Surrogate-model predictions

estimated HSE06 run on baddeleyite-type HfO2, 1NN complex of one C atom in place of a host O atom with Be on the Hf sublattice finished: binding energy for Be_Hf(-2) + C_O(-2) → Be_Hf–C_O(-4) = -0.96 eV
estimated HSE06 run on monoclinic ZrO2 [P21/c], Cd_Zr-V_O pair (remark: shallow levels aren't counted) finished: ε(0/-2) above the valence band maximum = 4.12 eV
ML-predicted HSE06 run on 4H-SiC, As atom occupying a Si site paired with Te in place of one Si atom finished: defect-pair binding energy for As_Si(+1) + Te_Si(0) → As_Si–Te_Si(+1) = 0.15 eV
ML-estimated HSE06 run on sapphire (Al2O3), interstitial K atom directly beside a single Al vacancy (remark: shallow levels aren't counted) finished: ε(+2/+1) − E_V = 0.53 eV